Learned estimates of DFT results for known or invented materials.

We ran ML-r²SCAN+rVV10 on the neutral Se vacancy in As₃SbSe₆ (space group No. 8) and found that its change in total cell magnetization due to one vacancy is 0.001 μB.